Surrogate-model predictions

P21/m HfTe3(001) on R-3m Sb(0001) by estimated r²SCAN+rVV10 → work of separation 0.36 J/m²
GaS (0001)/KO (111) stack by estimated r²SCAN+rVV10 → work of separation 0.26 J/m²
VN (110) with an AgMg (110) overlayer by estimated r²SCAN+rVV10 (remark: this method has passed no lab check, and failed one on pairs that react) → work of separation 2.27 J/m²
InGaO₃ (0001)/Ho₂O₂Se (0001) stack by estimated r²SCAN+rVV10 → work of separation 1.18 J/m²
Nb₂C (011)/VIr₃ (110) stack by estimated r²SCAN+rVV10 → work of separation 3.98 J/m²
TiW (100) [bcc (100)]/FeSn (0001) stack by estimated r²SCAN+rVV10 → work of separation 3.91 J/m²
Y₂Si₂O₇ (111) with a Cu (111) overlayer by estimated r²SCAN+rVV10 (remark: this method failed a lab check: a work of adhesion's change between two substrates) → work of separation 0.79 J/m²
TiSi₂ (021) (Cmcm)/RbYS₂ (11-20) stack by estimated r²SCAN+rVV10 (remark: this method failed a lab check: work of separation) → work of separation 0.91 J/m²
HoTe (100)/SrTiO₃ (110) stack by estimated r²SCAN+rVV10 (remark: this method failed a lab check: work of separation) → work of separation 1.08 J/m²
Mo₂N (100) with a Cu₃Au (111) overlayer by estimated r²SCAN+rVV10 (remark: this method has passed no lab check, and failed one on pairs that react) → work of separation 2.94 J/m²
LaCd (100)/TaIr₃ (111) stack by estimated r²SCAN+rVV10 → work of separation 3.47 J/m²
Mo₂C (101)/Cr₃Si (110) stack by estimated r²SCAN+rVV10 → work of separation 5.59 J/m²
GeAsSe (001)/LiOH (001) stack by estimated r²SCAN+rVV10 → work of separation 0.25 J/m²
LaZn (111)/LaMg₃ (111) stack by estimated r²SCAN+rVV10 → work of separation 2.23 J/m²
CoCr₂O₄ (110)/CaS (100) stack by estimated r²SCAN+rVV10 → work of separation 1.13 J/m²
Fm-3m Rh2P(110) on Pnma LaGaO3(100) by estimated r²SCAN+rVV10 (remark: this method failed a lab check: work of separation) → work of separation 1.36 J/m²
ErMg (100)/NiMnSb (100) stack by estimated r²SCAN+rVV10 → work of separation 3.2 J/m²
cubic ZrO₂ (111)/CrGeTe₃ (0001) stack by estimated r²SCAN+rVV10 → work of separation 0.29 J/m²
P63/mcm Hf5Ge3(10-10) on R-3m KLuS2(10-14) by estimated r²SCAN+rVV10 (remark: this method failed a lab check: work of separation) → work of separation 1.26 J/m²
LaRh₂ (100)/Ru₇B₃ (0001) stack by estimated r²SCAN+rVV10 → work of separation 3.67 J/m²
NbAu₂ (10-10)/Co₂FeAl (111) stack by estimated r²SCAN+rVV10 → work of separation 5.41 J/m²
V₃Si (110)/NdPt₂ (110) stack by estimated r²SCAN+rVV10 → work of separation 4.36 J/m²
Cmcm ScGe(001) on Im-3m Ta(110) by estimated r²SCAN+rVV10 → work of separation 3.07 J/m²
corundum-structured Ga₂O₃ (0001) with a Ru (0001) overlayer by estimated r²SCAN+rVV10 (remark: this method failed a lab check: a work of adhesion's change between two substrates) → work of separation 1.62 J/m²